Learned estimates of DFT results for materials that may not exist (not simulated directly):

Al3Sc(111) on CoSi2(110) (fluorite structure) by ML-r²SCAN+rVV10 (remark: this method failed a lab check) → work of separation 2.97 J/m²
ZnAlSbTe [#31], at a temperature of 300 K by ML-r²SCAN+rVV10 → isotopically pure lattice thermal conductivity 15.5 W/(m K)
Ba₃Sn₂TiO₉ [#7], at a temperature of 300 K by ML-r²SCAN → isotopically pure lattice thermal conductivity 4.3 W/(m K)
amorphous Sc₃₇Zr₆₃ by ML-r²SCAN (remark: a learned potential made the glass) → formation energy 0.12 eV/atom